β-(Al0.75Ga0.25)2O3/β-Al0.75In0.25GaO3 heterojunction, pseudomorphic on β-Al0.5Ga1.5O3(010); an ML model of a dielectric-dependent hybrid + SOC (remark: this method failed a lab check); VBO (β-Al1.5Ga0.5O3 − β-Al0.75In0.25GaO3) -0.2 eV
β-Al0.25In0.5Ga1.25O3/β-Ga2O3 heterojunction, pseudomorphic on β-AlGaO3(010); an ML model of a dielectric-dependent hybrid + SOC (remark: this method failed a lab check); VBO (β-Al0.25In0.5Ga1.25O3 − β-Ga2O3) 0.2 eV
BaZr0.5Sn0.5O3/lead metastannate heterojunction, pseudomorphic on KNbO3(001); an ML model of a dielectric-dependent hybrid + SOC (remark: this method failed a lab check); VBO (BaZr0.5Sn0.5O3 − PbSnO3) -0.9 eV
β-(Al0.125Ga0.875)2O3/β-Al0.75In0.5Ga0.75O3 heterojunction, pseudomorphic on β-Al0.75In0.5Ga0.75O3(−201); an ML model of a dielectric-dependent hybrid + SOC (remark: this method failed a lab check); VBO (β-Al0.25Ga1.75O3 − β-Al0.75In0.5Ga0.75O3) -0.2 eV
β-AlIn0.5Ga0.5O3/β-In0.5Ga1.5O3 on β-Al0.75In0.25GaO3(010); an ML model of a dielectric-dependent hybrid + SOC (remark: this method failed a lab check); VBO (β-AlIn0.5Ga0.5O3 − β-In0.5Ga1.5O3) -0.1 eV
La0.5Y0.5Sc0.75Lu0.25O3/SrZr0.75Sn0.25O3 heterojunction, pseudomorphic on CaZrO3(001); an ML model of a dielectric-dependent hybrid + SOC (remark: this method failed a lab check); VBO (La0.5Y0.5Sc0.75Lu0.25O3 − SrZr0.75Sn0.25O3) 0.9 eV
β-Al0.75In0.5Ga0.75O3/β-(Al0.625Ga0.375)2O3 heterojunction, pseudomorphic on β-Al0.5Ga1.5O3(−201); an ML model of a dielectric-dependent hybrid + SOC (remark: this method failed a lab check); VBO (β-Al0.75In0.5Ga0.75O3 − β-Al1.25Ga0.75O3) 0.7 eV
K0.5Ag0.5Ta0.5Nb0.5O3/KTa0.25Sb0.75O3 heterojunction, pseudomorphic on SrSnO3(001); an ML model of a dielectric-dependent hybrid + SOC (remark: this method failed a lab check); VBO (K0.5Ag0.5Ta0.5Nb0.5O3 − KTa0.25Sb0.75O3) 0.6 eV
PbZr0.25Sn0.75O3/BaHf0.75Sn0.25O3 heterojunction, pseudomorphic on BaSnO3(001); an ML model of a dielectric-dependent hybrid + SOC (remark: this method failed a lab check); VBO (PbZr0.25Sn0.75O3 − BaHf0.75Sn0.25O3) 0.9 eV
PbTiO3/Ba0.5Pb0.5Sn0.25Ti0.75O3 on KTaO3(001); an ML model of a dielectric-dependent hybrid + SOC (remark: this method failed a lab check); VBO (PbTiO3 − Ba0.5Pb0.5Sn0.25Ti0.75O3) 0.5 eV
β-Al0.25Ga1.75O3/β-Ga2O3 on β-Al0.75Ga1.25O3(001); an ML model of a dielectric-dependent hybrid + SOC (remark: this method failed a lab check); VBO (β-Al0.25Ga1.75O3 − β-Ga2O3) 0.0 eV
PbTiO3/LaAl0.25Sc0.75O3 on Ca0.5Pb0.5SnO3(001); an ML model of a dielectric-dependent hybrid + SOC (remark: this method failed a lab check); VBO (PbTiO3 − LaAl0.25Sc0.75O3) 1.1 eV
barium zirconate/sodium antimonate heterojunction, pseudomorphic on BiAl0.75Lu0.25O3(001); an ML model of a dielectric-dependent hybrid + SOC (remark: this method failed a lab check); VBO (BaZrO3 − NaSbO3) 0.7 eV
lead titanate/Ba0.5Pb0.5ZrO3 heterojunction, pseudomorphic on SrHfO3(001); an ML model of a dielectric-dependent hybrid + SOC (remark: this method failed a lab check); VBO (PbTiO3 − Ba0.5Pb0.5ZrO3) 0.4 eV
Sr0.5Ca0.5TiO3/Ba0.5Pb0.5SnO3 heterojunction, pseudomorphic on Sr0.5Pb0.5Zr0.75Ti0.25O3(001); an ML model of a dielectric-dependent hybrid + SOC (remark: this method failed a lab check); VBO (Sr0.5Ca0.5TiO3 − Ba0.5Pb0.5SnO3) 0.3 eV
Sr0.5Pb0.5ZrO3/La0.5Bi0.5ScO3 heterojunction, pseudomorphic on AgNbO3(001); an ML model of a dielectric-dependent hybrid + SOC (remark: this method failed a lab check); VBO (Sr0.5Pb0.5ZrO3 − La0.5Bi0.5ScO3) 0.1 eV